# Output of a DFT surrogate for materials that may not exist (not calculations)

We ran ML-r2SCAN on ZnCN2 in R-3m and found that its electronic permittivity is 4.59. When Sr₂Cu₃F₁₂ in No. 2 is calculated with ML-PBEsol+U, the electronic permittivity is 5.57. When NdAl₃O₆ in No. 146 is calculated with ML-r2SCANh, the electronic permittivity is 3.53. When Rb₂LaNpS₄ in No. 10 is calculated with ML-r2SCAN and r2SCAN+rVV10, the electronic permittivity is 5.00. We ran ML-HSE06, on the structure from r2SCAN+U on RhIrWO₆ in No. 150 and found that its electronic permittivity is 9.1. We ran ML-HSE06 on K2AgNbS4 in Fddd and found that its electronic permittivity is 4.03. When ScIn2CoO6 in R3 is calculated with ML-HSE06, the electronic permittivity is 4.68. When LaMgAgMoS₆ in No. 12 is calculated with ML-r2SCAN, the electronic permittivity by r2SCAN is 8.3. We ran ML-r2SCAN on RbB₃O₅ in No. 19 and found that its electronic permittivity is 2.35. We ran ML-HSE06 on GeNbF₇ in No. 4 and found that its electronic permittivity is 2.62. We ran ML-r2SCAN on La₉Si₂Ag₃SnS₂₁ in No. 2 and found that its electronic permittivity is 6.59. We ran ML-HSE06 on ordered TmTlSe₀.₅S₁.₅ in No. 166 and found that its electronic permittivity is 6.88. When PrNbO₄ in No. 14 is calculated with ML-r2SCAN, the electronic permittivity by r2SCAN is 4.87. When La₂SeO₅ in No. 87 is calculated with ML-r2SCAN, the electronic permittivity by r2SCAN is 3.89. When Y₂NpN₄ in No. 55 is calculated with ML-HSE06, the electronic permittivity is 7.30. We ran ML-r2SCAN on CuCr4VS8 in P3m1 and found that its electronic permittivity is 12.4.